Estimates from a network trained on simulations for known or invented materials (not calculations).

| Formula | Symmetry | Case | Method | Remark | Result |
|---|---|---|---|---|---|
| CrSiTeO8 | Pmm2 | - | ML-r2SCAN+rVV10 | - | hole effective mass m<sub>h</sub>* 3.5 m_e |
| monoclinic aluminum niobate | P2/c | - | ML-r²SCAN | - | electron effective mass m* 1.84 m_e |
| orthorhombic Ca<sub>4</sub>La<sub>3</sub>Ga | Pmm2 | - | ML-r²SCAN | - | formation energy per atom -0.12 eV/atom |
| 45.3Al<sub>2</sub>O<sub>3</sub>·32.8MgO·10.9B<sub>2</sub>O<sub>3</sub>·10.9CaO glass | - | - | ML-r²SCAN | a learned potential made the glass | total dielectric constant (electronic + ionic) 8.2 |
| amorphous Hf78Bi13Si9 oxide | - | - | ML-r2SCAN+rVV10 | a learned potential made the glass | energy of formation ΔE<sub>f</sub> -3.39 eV/atom |
| R-3m Bi2Te3(0001) on Pnma GdAlO3(001) | - | - | ML-r2SCAN+rVV10 with HSE06 band edges | 4f levels left out | valence band discontinuity ΔE<sub>v</sub> (positive if higher in the film) 2.01 eV |
| rhombohedral NaLuBe<sub>6</sub>S<sub>8</sub> | R-3m | temperature: 300 | ML-r²SCAN | - | direction-averaged phonon thermal conductivity of the isotopically pure crystal at 300 K from the Boltzmann transport equation with r2SCAN 11.8 W/mK |
| Ti3Mg | Cmcm | (010) surface | ML-r²SCAN | - | electron work function 3.89 eV |